At the ML-r2SCAN with HSE06 band edges level, the point defect $\mathrm{v_{Fe}}$ in TaFeCoBe in No. 216 (remark: further charges may be stable) shows a transition level above valence band (0/-1) of 0.81 eV.

According to ML-DD-RSH-CAM, C on As's site in Ti2Pt2InAs in Pm (remark: further charges may be stable) has a transition level above valence band (0/-1) of 0.22 eV.

At the ML-r2SCAN+rVV10 with HSE06 band edges level, the point defect $\mathrm{N_{Se}}$ in Mg$_2$P$_2$Se$_6$ in No. 148 (remark: further charges may be stable) shows a transition level above valence band (0/-1) of 0.51 eV.

At the ML-r2SCAN with HSE06 band edges level, the point defect $\mathrm{Se_{Th}}$ in Rb$_4$ThSe$_4$O$_{16}$ in No. 15 (remark: further charges may be stable) shows a transition level above valence band (0/-1) of 3.65 eV.